Machine-learning estimates, not calculations

According to ML-estimated r²SCAN+rVV10, BaO(100) [Fm-3m]/Sc2Si2O7(110) [C2/m] has a work of separation of 0.98 J/m².
According to ML-estimated r²SCAN+rVV10, Ag3Sn(001) [Pmmn]/Ti2C(100) [Fd-3m] has a work of separation of 2.36 J/m².
At the ML-estimated r²SCAN+rVV10 level, Pm-3m TbHg(110) on I4/mmm MoSi2(101) shows a work of separation of 2.84 J/m².
According to ML-estimated r²SCAN+rVV10, Cu(100) [Fm-3m]/Ti6O(10-10) [P-31c] has a work of separation of 3.53 J/m².
According to ML-estimated r²SCAN+rVV10, TiAl3(112) [I4/mmm]/ZnSiN2(010) [Pna21] (remark: this method failed a lab check: work of separation) has a work of separation of 2.53 J/m².
According to ML-estimated r²SCAN+rVV10, ScSb(100) [Fm-3m]/Ba2ZnO3(001) [C2/c] (remark: this method failed a lab check: work of separation) has a work of separation of 1.11 J/m².
At the ML-estimated r²SCAN+rVV10 level, Ta(100) [Im-3m]/Tm(10-10) [P63/mmc] shows a work of separation of 3.14 J/m².
At the ML-estimated r²SCAN+rVV10 level, TmIn3(110) [Pm-3m]/ZrGe2(001) [Cmcm] shows a work of separation of 1.71 J/m².
According to ML-estimated r²SCAN+rVV10, P-62m TaN(10-11) on R-3c Ga2O3(01-12) (remark: this method failed a lab check: work of separation) has a work of separation of 2.29 J/m².
According to ML-estimated r²SCAN+rVV10, Pd20Te7(11-20) [R-3]/Tc(0001) [P63/mmc] has a work of separation of 3.58 J/m².
According to ML-estimated r²SCAN+rVV10, Fm-3m K2S(110) on Pnma MoO3(100) has a work of separation of 0.51 J/m².
At the ML-estimated r²SCAN+rVV10 level, RaF2(111) [Fm-3m]/SnSe2(0001) [P-3m1] shows a work of separation of 1.06 J/m².
According to ML-estimated r²SCAN+rVV10, RuAl(111) [Pm-3m]/Ho(10-10) [P63/mmc] has a work of separation of 4.38 J/m².
According to ML-estimated r²SCAN+rVV10, Ta2Si(101) [I4/mcm]/MoC(10-10) [P-6m2] has a work of separation of 4.69 J/m².
At the ML-estimated r²SCAN+rVV10 level, Fm-3m VN(100) on P63mc KSnAs(10-10) (remark: this method failed a lab check: work of separation) shows a work of separation of 0.79 J/m².
At the ML-estimated r²SCAN+rVV10 level, the Sc2Si2O7(110) (thortveitite type)–Ag(001) interface (remark: this method failed a lab check: a work of adhesion's change between two substrates) shows a work of separation of 0.58 J/m².
At the ML-estimated r²SCAN+rVV10 level, Pnma CaZrO3(010) on P4/nmm LaOCl(001) shows a work of separation of 0.72 J/m².
According to ML-estimated r²SCAN+rVV10, Fd-3m MgCu2(111) on P63/mmc GaSe(0001) (remark: this method failed a lab check: work of separation) has a work of separation of 0.65 J/m².
At the ML-estimated r²SCAN+rVV10 level, P213 PtAl(111) on P63/mmc Ru(0001) shows a work of separation of 3.89 J/m².
According to ML-estimated r²SCAN+rVV10, the IrSi(011) (MnP type)–Rh(111) interface (remark: this method has passed no lab check, and failed one on pairs that react) has a work of separation of 3.97 J/m².
At the ML-estimated r²SCAN+rVV10 level, Cmce Ga(111) on Fm-3m CoSi2(110) shows a work of separation of 2.28 J/m².
According to ML-estimated r²SCAN+rVV10, I4/mcm Ta2Si(101) on P41212 SiO2(001) (remark: this method failed a lab check: work of separation) has a work of separation of 2.46 J/m².
At the ML-estimated r²SCAN+rVV10 level, Rh(111) [Fm-3m]/PtSn2(111) [Fm-3m] shows a work of separation of 2.68 J/m².
According to ML-estimated r²SCAN+rVV10, P-3m1 Sb2Te(0001) on R-3 ZnGeO3(0001) (remark: this method failed a lab check: work of separation) has a work of separation of 0.43 J/m².